{"formula": "Mg13Se7S6", "sg": "#173", "case": "B dopant on a Se site", "xc": "ML-DD-RSH-CAM", "remark": "further charges may be stable", "(+/0) level relative to the valence band maximum [eV]": 1.73}
{"formula": "BaAl2SiS6", "sg": "#1", "xc": "ML-GW (G₀W₀@r²SCAN)", "estimated band gap [eV]": 5.02}